ML estimates for materials that may not exist:

compound & space group & system & functional & remark & trap level E$_t$ − E$_v$ (+/0) [eV] \\
\hline
monoclinic Ba$_3$Si$_2$As$_4$ & No. 15 & sulfur dopant on an arsenic site (S$_\text{As}$) & ML-r2SCAN+rVV10 with HSE06 band edges & further charges may be stable & 1.31 \\
cubic Y$_3$In$_5$O$_{12}$ & No. 230 & vacancy on the oxygen sublattice (V$_\text{O}$) & ML-DD-RSH-CAM & further charges may be stable & 3.67 \\
rhombohedral KThAsSe & No. 160 & arsenic on the potassium site (As$_\text{K}$) & ML-HSE06 hybrid DFT & further charges may be stable & 0.92 \\
rhombohedral CuCoO$_2$ & No. 166 & vacancy on the oxygen sublattice (V$_\text{O}$) & ML-HSE06 hybrid DFT & further charges may be stable & 0.67 \\
SrLaSbO & P-1 & La on Sr's site & ML-r2SCAN+rVV10 with HSE06 band edges & further charges may be stable & 1.09 \\
monoclinic Na$_3$BiMg$_2$O$_6$ & No. 12 & nitrogen dopant on an oxygen site (N$_\text{O}$) & ML-r2SCAN with HSE06 band edges & further charges may be stable & 1.38 \\
monoclinic TlZn$_2$F$_7$ & No. 15 & vacancy on the fluorine sublattice (V$_\text{F}$) & ML-r2SCAN with HSE06 band edges & further charges may be stable & 3.50 \\
Ag2InGaO4 & P-3m1 & C on O's site & ML-r2SCAN with HSE06 band edges & further charges may be stable & 0.81 \\
tetragonal BaPb$_4$Se$_5$ & No. 87 & selenium self-interstitial (Se$_\text{i}$) & ML-r2SCAN+rVV10 with HSE06 band edges & further charges may be stable & 0.19 \\
CaZr4(PO4)6 & R-3 & Zr on Ca's site & ML-r2SCAN with HSE06 band edges & further charges may be stable & 4.85 \\
tetragonal Na$_2$CaGeO$_4$ & No. 121 & germanium on the sodium site (Ge$_\text{Na}$) & ML-HSE06 hybrid DFT & further charges may be stable & 4.59 \\
KTlO2 & R-3m & Ca on K's site & ML-r2SCAN with HSE06 band edges & further charges may be stable & 2.00 \\
CuInSeS & Cc & F on S's site & ML-HSE06 hybrid DFT & further charges may be stable & 1.00 \\
triclinic LaMnFeS$_4$ & No. 2 & barium dopant on an iron site (Ba$_\text{Fe}$) & ML-DD-RSH-CAM & further charges may be stable & 1.00 \\
monoclinic BiCuO$_2$ & No. 11 & vanadium dopant on a copper site & ML-HSE06 hybrid DFT & further charges may be stable & 1.71 \\
Rb7H5Se & Cmcm & Se on H's site & ML-HSE06 hybrid DFT & further charges may be stable & 1.59 \\
monoclinic Th$_{10}$Fe$_3$Co$_2$Se$_{25}$ & No. 15 & iron self-interstitial (Fe$_\text{i}$) & ML-r2SCAN+rVV10 with HSE06 band edges & further charges may be stable & 1.24 \\
rhombohedral Ba$_3$SrZn$_2$Cr$_2$O$_{12}$ & No. 160 & dysprosium dopant on a zinc site (Dy$_\text{Zn}$) & ML-r2SCAN with HSE06 band edges & further charges may be stable; 4f levels left out & 1.92 \\
Cu2SrSiSeS3 & Cm & interstitial H & ML-r2SCAN with HSE06 band edges & further charges may be stable & 0.87 \\
PtSiSb & Pbca & Sb vacancy & ML-r2SCAN with HSE06 band edges & further charges may be stable & 0.19 \\
Zn2SnO4 & P4122 & F on O's site & ML-r2SCAN with HSE06 band edges & further charges may be stable & 3.25 \\
GaAlO3 & C2/m & N on O's site & ML-HSE06 hybrid DFT & further charges may be stable & 1.37 \\
rhombohedral CdInSbTe & No. 160 & dysprosium dopant on a cadmium site (Dy$_\text{Cd}$) & ML-HSE06 hybrid DFT & further charges may be stable; 4f levels left out & 0.82 \\
rhombohedral ZnCeGaO$_4$ & No. 160 & oxygen self-interstitial (O$_\text{i}$) & ML-DD-RSH-CAM & further charges may be stable & 1.46 \\
tetragonal BaMgBiF & No. 129 & gadolinium dopant on a barium site (Gd$_\text{Ba}$) & ML-r2SCAN+rVV10 with HSE06 band edges & further charges may be stable; 4f levels left out & 1.44 \\
monoclinic Mg$_3$Se$_2$S & No. 9 & copper dopant on a magnesium site (Cu$_\text{Mg}$) & ML-HSE06 hybrid DFT & further charges may be stable & 0.09 \\
monoclinic CoInZr$_2$O$_8$ & No. 15 & zirconium on the indium site (Zr$_\text{In}$) & ML-r2SCAN with HSE06 band edges & further charges may be stable & 1.73 \\
monoclinic CsNbS$_5$ & No. 14 & nitrogen dopant on a sulfur site (N$_\text{S}$) & ML-HSE06 hybrid DFT & further charges may be stable & 0.46 \\
Li2ZnGeO4 & Pmn21 & Sc on Li's site & ML-HSE06 hybrid DFT & further charges may be stable & 4.32 \\
YNbO4 & P2/c & Nb on Y's site & ML-DD-RSH-CAM & further charges may be stable & 4.47 \\
orthorhombic Sc$_2$O$_3$ & No. 43 & zirconium dopant on a scandium site (Zr$_\text{Sc}$) & ML-r2SCAN with HSE06 band edges & further charges may be stable & 4.82 \\
tetragonal AgScS$_2$ & No. 122 & vacancy on the scandium sublattice (V$_\text{Sc}$) & ML-r2SCAN with HSE06 band edges & further charges may be stable & 0.70 \\